ML estimates for known or invented materials (not first-principles results).

At the ML-DFT-r2SCAN level, monoclinic Ga₂Ag₂Mg₅ (C2/m, no. 12) shows a modulus of rigidity of 23.1 GPa.
At the ML-DFT-r2SCAN level, monoclinic Sn₃Rh₂ScCa₂ (Cm, no. 8) shows a modulus of rigidity of 36.5 GPa.
At the ML-DFT-r2SCAN level, Ca4ErInO6F2 (Pm) shows a modulus of rigidity of 57 GPa.
At the ML-DFT-r2SCAN level, KLi6AgN8O24 (P-1) shows a modulus of rigidity of 10.9 GPa.